Estimates, from a fitted model

# ML-estimated band gap [electron-volts]; ML-estimated θ_D [K]; ML-estimated volume per atom [Å³]; ML-estimated Young's modulus [GPa]
Ag2BaN4O12 3.48, 200, 13.8, 23.5
Cd0.05Mg0.95O 6.64, 850, 9.5, 278
P0.6As0.4 0.21, 270, 21, 55
CsEuGeS4 (P212121) 1.84, 180, 28, 31.4
AgAs4 0.92, 230, 23, 63
Li2SHBr 5.13, 220, 19.6, 19.1
LiSbTe1.58Se0.42 0.33, 180, 27, 36.6
Cs2Fe2B2O7 2.54, 300, 16.4, 58
AgEu4SF10 2.65, 290, 14.7, 86
Ag2NaAs 0.73, 190, 20, 45.7
La2Ba2GeO7 4.82, 350, 16.6, 116
AgGaZnAs2 0.81, 250, 20, 80
KY0.02La0.98S2 (R-3m) 3.79, 270, 29, 61
Sr2BaGe2Se6O 2.47, 210, 28, 47.2
In3Rb3Ge7O20 4.27, 380, 14.7, 102
HfS1.6Te0.4 1.13, 210, 24, 59
CdGd2Se4 1.90, 190, 28, 52
FeK3S3 1.56, 230, 28, 27.4
GaAgLa2S6 2.11, 280, 22, 77
Ge0.93Pb0.07O2 3.83, 510, 11.0, 179
NaAsH2O4 5.17, 340, 11.7, 42.3
Na2TaCuS4 2.84, 190, 24, 24.7
BiOBr0.83I0.17 2.13, 160, 22, 55
TiNa3Si2N5 3.11, 630, 12.1, 165